Machine-learning estimates, not calculations

compound, method, remark, interfacial work of separation [J/m^2]
cubic BaMoO₃(111)/cubic Ag(100) interface, ML-r2SCAN+rVV10, -, 2.04
cubic Co₂FeAl(111)/trigonal Ta₂N(0001) interface, ML-r2SCAN+rVV10, -, 5.43
orthorhombic K₂Se₃(110)/trigonal ZrS₂(0001) interface, ML-r2SCAN+rVV10, -, 0.31
cubic RuSe₂(100)/tetragonal GeO₂(110) interface, ML-r2SCAN+rVV10, -, 0.92
cubic AuZn(111)/tetragonal Zr₅Te₄(100) interface, ML-r2SCAN+rVV10, -, 1.13
cubic CdS(110)/cubic LiAlGe(110) interface, ML-r2SCAN+rVV10, -, 1.58
Cmcm CaSO4(010) on Fm-3m ScN(100), ML-r2SCAN+rVV10, -, 0.74
cubic LaRu₂(100)/orthorhombic PdSi(011) interface, ML-r2SCAN+rVV10, -, 3.32
tetragonal BaHBr(001)/tetragonal BiOI(001) interface, ML-r2SCAN+rVV10, -, 0.2
W(110) [Im3̄m]/orthorhombic PdGe(101) interface, ML-r2SCAN+rVV10, -, 3.73
Pm-3n Mo3Si(110) on Pm-3m MgPd(100), ML-r2SCAN+rVV10, -, 3.88
rhombohedral LiPb(101̄1)/SiC(100) [F4̄3m] interface, ML-r2SCAN+rVV10, this method failed a lab check: work of separation, 2.67
hexagonal Zr(101̄1)/monoclinic Ni₃Sn₄(001) interface, ML-r2SCAN+rVV10, -, 3.36
F-43m GaAs(111)B on P-3m1 Ge2As2Te5(0001), ML-r2SCAN+rVV10, -, 0.58
hexagonal TaB₂(101̄1)/cubic AuZn(100) interface, ML-r2SCAN+rVV10, -, 2.47
trigonal PtSe₂(0001)/cubic YH₂(111) interface, ML-r2SCAN+rVV10, -, 1.7